Estimated by a model fitted to DFT

With ML-HSE06, we obtain for the nearest-neighbour pair of substitutional Si on the Hf site and substitutional Be on the Hf site in polar orthorhombic HfO2 in Pca21 a neutral complex dissociation energy of 1.35 eV.
Calculations on Be on Al's site next to F on O's site in α-Al2O3 with surrogate HSE06 yield a binding energy (positive if they attract) (Fermi level at the conduction band's bottom) of 0.14 eV.
Calculations on the nearest-neighbour configuration of an extra Na atom between lattice sites and Na at an interstitial site in silicon with estimated HSE06 yield a charge-conserving binding energy for Na_i(+1) + Na_i(+1) + 2 e⁻ → Na_i–Na_i(0) of -0.03 eV.